None of the values below was calculated or measured; each is a machine-learned estimate of what the named method would yield. Some random noise has been added.

Note that the estimated HSE06 binding energy (positive if they attract) (between neutral defects) for a vacant oxygen site neighboring an interstitial lithium atom in monoclinic HfZrO4 (Pc, chemically ordered alloy) is about 1.1 eV.
The estimated HSE06 data give the pairing energy (energy cost of separating the pair) for neutral defects for a H-on-As substitution adjacent to the C interstitial in zinc-blende gallium arsenide (F-43m, no. 216) as 3.9 eV.
The value we adopt for the estimated HSE06 binding energy of the complex for neutral pair from neutral constituents (positive if bound) of substitutional bromine on the oxygen site complexed with substitutional cadmium on the zinc site (Br_O–Cd_Zn) in InGaZnO₄ (P2/m, monoclinic, ordered mixed crystal) is 0.47 eV.
With the estimated HSE06 functional, the E_bind (isolated defects minus complex) for neutral pair from neutral constituents for interstitial Al next to interstitial Zr in hexagonal La2O3 (P-3m1) works out to 0.2 eV.
In this work, the binding energy (positive if they attract) (between neutral defects) for the Co-Pd pair (Co_{i}–Pd_{i}) in rhombohedral lanthanum aluminate (R-3c, no. 167) at the estimated HSE06 level is 1.1 eV.
